Estimates for ideal, clean interfaces

ML-r2SCAN+rVV10 predicts that the PbO(001)–Pd(001) interface (remark: this method failed a lab check: a work of adhesion's change between two substrates) has an ideal work of separation (W_sep) of 1.36 J/m^2.
ML-r2SCAN+rVV10 gives Sb(0001) on NaTaO3(120) (orthorhombic perovskite structure) (remark: this method failed a lab check: a work of adhesion's change between two substrates) an ideal work of separation (W_sep) of 0.28 J/m^2.
ML-r2SCAN+rVV10 gives Pm-3m BaSnO3(100) on Pnma Sb2Se3(101) a separation work of 0.59 J/m^2.
ML-r2SCAN+rVV10 predicts that P-3m1 TiTe2(0001) on Pm-3m TbMg(100) has a separation work of 2.06 J/m^2.
ML-r2SCAN+rVV10 predicts that the Mo2C(101)–TiN(001) interface (remark: this method has passed no lab check, and failed one on pairs that react) has an ideal work of separation (W_sep) of 3.18 J/m^2.
ML-r2SCAN+rVV10 gives Pm-3m SrZrO3(100) on Fd-3m CoCr2O4(100) a separation work of 2.18 J/m^2.
ML-r2SCAN+rVV10 gives cubic YB6(110) deposited on tetragonal Cu2ZnSiTe4(110) (remark: this method failed a lab check: work of separation) a separation work of 1.36 J/m^2.
ML-r2SCAN+rVV10 predicts that Pm-3m PrMg(110) on Pnma MoO3(100) (remark: this method failed a lab check: work of separation) has a separation work of 4.08 J/m^2.
ML-r2SCAN+rVV10 predicts that orthorhombic PdSi(011) deposited on tetragonal Pt2Si(101) has a separation work of 2.47 J/m^2.
ML-r2SCAN+rVV10 predicts that trigonal TiTe2(0001) deposited on monoclinic TiS3(10-1) (remark: this method failed a lab check: work of separation) has a separation work of 0.3 J/m^2.
ML-r2SCAN+rVV10 gives the Ti2N(101)–CoAl(110) interface (remark: this method has passed no lab check, and failed one on pairs that react) an ideal work of separation (W_sep) of 3.11 J/m^2.
ML-r2SCAN+rVV10 gives tetragonal Sr2ZnN2(001) deposited on tetragonal ZnGeP2(100) a separation work of 1.41 J/m^2.
ML-r2SCAN+rVV10 predicts that F-43m GaAs(110) on F-43m YNiSb(110) has a separation work of 1.37 J/m^2.
ML-r2SCAN+rVV10 predicts that Fm-3m HfN(100) on P63/mmc ScAl3C3(10-10) (remark: this method failed a lab check: work of separation) has a separation work of 1.92 J/m^2.
ML-r2SCAN+rVV10 predicts that tetragonal TiGa3(001) deposited on orthorhombic CoB(210) has a separation work of 3.43 J/m^2.
ML-r2SCAN+rVV10 gives tetragonal BaSrTi2O6(100) [perovskite (110)] deposited on zinc-blende AgI(110) a separation work of 0.62 J/m^2.
ML-r2SCAN+rVV10 gives the Ti-terminated Ti5Si3(10−11)–RuAl(110) interface (remark: this method has passed no lab check, and failed one on pairs that react) an ideal work of separation (W_sep) of 4.11 J/m^2.
ML-r2SCAN+rVV10 predicts that cubic Mo3Si(100) deposited on InSe(0001) (P-6m2) (remark: this method failed a lab check: work of separation) has a separation work of 1.78 J/m^2.
ML-r2SCAN+rVV10 predicts that hexagonal TaSi2(0001) deposited on cubic YP(100) has a separation work of 2.25 J/m^2.
ML-r2SCAN+rVV10 predicts that triclinic CaGe2O5(010) deposited on monoclinic MgV2O6(001) has a separation work of 1.05 J/m^2.
ML-r2SCAN+rVV10 gives Ag(111) on Si3N4(0001) (β-silicon nitride structure) (remark: this method failed its lab check) an ideal work of separation (W_sep) of 1.01 J/m^2.
ML-r2SCAN+rVV10 gives hexagonal YSF(10-10) deposited on rhombohedral KHoS2(10-14) a separation work of 0.55 J/m^2.
ML-r2SCAN+rVV10 gives trigonal SrZn2P2(0001) deposited on tetragonal Sr4As2O(001) a separation work of 1.13 J/m^2.
ML-r2SCAN+rVV10 predicts that α-Ti2Se(110) deposited on monoclinic ZnV2O6(001) (remark: this method failed a lab check: work of separation) has a separation work of 3.06 J/m^2.
ML-r2SCAN+rVV10 gives the YAlO3(010)–TiN(001) interface (remark: this method failed a lab check: a work of adhesion's change between two substrates) an ideal work of separation (W_sep) of 2.02 J/m^2.
ML-r2SCAN+rVV10 predicts that hexagonal VB2(10-11) deposited on D03-ordered Fe3Al(110) has a separation work of 4.63 J/m^2.
ML-r2SCAN+rVV10 gives body-centered cubic Na(110) deposited on cubic Li2AgSb(110) (remark: this method failed a lab check: work of separation) a separation work of 0.73 J/m^2.
ML-r2SCAN+rVV10 predicts that hexagonal Nb3Se4(10-10) deposited on Chevrel-phase Mo3Te4(01-12) has a separation work of 1.15 J/m^2.
ML-r2SCAN+rVV10 predicts that rhombohedral perovskite LaCuO3(01-12) deposited on orthorhombic K2Se3(010) (remark: this method failed a lab check: work of separation) has a separation work of 1.08 J/m^2.
ML-r2SCAN+rVV10 gives full-Heusler Co2MnAl(111) deposited on cubic NiMnSb(100) a separation work of 3.86 J/m^2.
ML-r2SCAN+rVV10 predicts that Fm-3m Rh(100) on P63/mmc Hf(10-10) has a separation work of 6.19 J/m^2.
ML-r2SCAN+rVV10 gives cubic SrCl2(111) deposited on rhombohedral Sb2Te3(0001) a separation work of 0.19 J/m^2.